{"formula": "amorphous Hf64Lu23N13 oxynitride with 50% N", "xc": "ML-r²SCAN+rVV10", "remark": "a learned potential made the glass", "elastic modulus [GPa]": 150}
{"formula": "Al16.6Ge14.4Ti5.1O63.9 glass", "xc": "ML-r²SCAN+rVV10", "remark": "a learned potential made the glass", "elastic modulus [GPa]": 105}
{"formula": "Ti5Al2C3(0001)/LaSF(001)", "xc": "ML-r²SCAN+rVV10 with HSE06 band edges", "remark": "this method failed a lab check", "n-type SBH [eV]": -0.35}
{"formula": "MgNa6I8", "sg": "Fm-3m, cubic", "case": "calculated at 300 K", "xc": "ML-r²SCAN+rVV10", "phonon thermal conductivity of the isotopically pure crystal [W/mK]": 0.73}
{"formula": "single-layer ZrS3 in contact with Ir(110)", "xc": "ML-r²SCAN+rVV10 with HSE06 band edges", "remark": "this method failed a lab check", "n-type SBH [eV]": 0.31}
{"formula": "stannite ZnCu2GeTe4(001)", "xc": "ML-RPBE", "energy of adsorption of OOH (GGA-RPBE) [eV]": 4.23}
{"formula": "NbTmSr2O6", "sg": "P21/c, monoclinic", "case": "calculated at 300 K", "xc": "ML-r2SCAN", "phonon thermal conductivity of the isotopically pure crystal [W/mK]": 3.02}
{"formula": "BaMoO3(100)/BaZrO3(100), lattice match 2", "xc": "ML-r²SCAN+rVV10 with HSE06 band edges", "remark": "this method failed a lab check", "n-type SBH [eV]": 1.04}
{"formula": "BaIrCu2", "sg": "I-42d", "xc": "ML-r2SCAN", "modulus of rigidity (G) [GPa]": 22.4}
{"formula": "Cd", "sg": "I4/mmm, tetragonal", "case": "isolated Ta solute atom", "xc": "ML-r2SCAN", "E_sol relative to the pure solute element [eV]": 2.16}
{"formula": "largely disordered IrBa on an amorphous ZrO2 substrate, with 7 O/nm² at the interface", "xc": "ML-r2SCAN", "remark": "a learned potential made the glass; this method failed a lab check", "WF_eff [eV]": 3.62}
{"formula": "Fe4Ga", "sg": "I4/m", "xc": "ML-r2SCAN", "Drude plasma frequency [eV]": 6.00}
{"formula": "Rh in Ti at 600 K", "xc": "ML-r2SCAN", "ΔG_seg (bulk → GB) [eV]": -0.51}
{"formula": "amorphous Al0.9Si0.1O1.33N0.15/GaN gate stack", "xc": "ML-r²SCAN with hybrid band edges", "remark": "a learned potential made the glass; this method failed a lab check", "conduction band offset (CBO, Al0.9Si0.1O1.33N0.15 relative to GaN) [eV]": 2.59}
{"formula": "Au4PuY(112)", "sg": "P4/mmm, tetragonal", "xc": "ML-r2SCAN", "vacuum work function [eV]": 3.55}
{"formula": "Cu2CdTe4O14·2H2O", "sg": "P-1, triclinic", "xc": "ML-r2SCAN", "mh* [m0]": 14.2}
{"formula": "P-3m1 SrMg2As2(0001) on P63/mmc Al5C3N(0001)", "xc": "ML-r²SCAN+rVV10 with HSE06 band edges", "VBO (SrMg2As2 − Al5C3N) [eV]": 0.81}
{"formula": "MgZr4Pt4Ge2Pb4Sn", "sg": "I-4, tetragonal", "xc": "ML-r²SCAN+rVV10", "modulus of rigidity (G) [GPa]": 52}
{"formula": "ScAl3O6", "sg": "R-3, rhombohedral", "case": "substitutional Mg on the Al site, at the allowed chemical potentials that minimize its formation energy", "xc": "ML-r²SCAN with HSE06 band edges", "remark": "further charges may be stable", "defect formation energy E^f for a mid-gap Fermi level [eV]": -0.24}
{"formula": "MgTaB", "sg": "I-42d, tetragonal", "xc": "ML-r2SCAN", "heat of formation [eV/atom]": -0.29}
{"formula": "InCuTi4N2", "sg": "P-6m2, hexagonal", "xc": "ML-r2SCAN", "Drude plasma frequency [eV]": 2.88}
{"formula": "Pt2Ga3/β-Ga2O3(100) contact", "xc": "ML-r²SCAN with HSE06 band edges", "remark": "this method failed a lab check", "n-type SBH [eV]": 0.51}
{"formula": "Ni2Co13", "sg": "Cmmm, orthorhombic", "xc": "ML-r2SCAN", "modulus of rigidity (G) [GPa]": 90}
{"formula": "Mn3Se2S", "sg": "P-6m2", "xc": "ML-r²SCAN and HSE06", "static relative permittivity": 18.1}
{"formula": "Mo8Y3LaF44", "sg": "P21, monoclinic", "xc": "ML-r²SCAN+U", "heat of formation [eV/atom]": -3.20}
{"formula": "MgSrLiSiN3", "sg": "C2/m, monoclinic", "xc": "ML-r2SCAN", "bulk modulus B [GPa]": 109}
{"formula": "amorphous Si87Y13 oxynitride with 25% N", "xc": "ML-r²SCAN with HSE06's shift", "remark": "a learned potential made the glass; this method failed a lab check", "predicted optical band gap Eg from the Tauc plot [eV]": 5.30}
{"formula": "Li3PO4", "sg": "Pmn21, orthorhombic", "case": "substitutional Cl on the O site", "xc": "ML-r²SCAN with HSE06 band edges", "remark": "further charges may be stable", "(+1/0) level relative to the valence band maximum [eV]": 5.24}
{"formula": "film of CaMg2Bi2(0001) on K2Se(110), lattice match 2", "xc": "ML-r²SCAN+rVV10 with HSE06 band edges", "VBO (CaMg2Bi2 − K2Se) [eV]": 2.55}
{"formula": "amorphous Al0.9Hf0.1O1.33N0.15/GaN gate stack", "xc": "ML-r²SCAN with hybrid band edges", "remark": "a learned potential made the glass; this method failed a lab check", "conduction band offset (CBO, Al0.9Hf0.1O1.33N0.15 relative to GaN) [eV]": 2.32}
{"formula": "β-Al1.5In0.5O3/β-AlGaO3 interface (substrate: β-AlIn0.25Ga0.75O3(−201))", "xc": "an ML model of a dielectric-dependent hybrid + SOC", "remark": "this method failed a lab check", "VBO (β-Al1.5In0.5O3 − β-AlGaO3) [eV]": 0.16}
{"formula": "amorphous Ga oxynitride with 20% N", "xc": "an ML model of a learned potential", "specific mass [g/cm^3]": 4.37}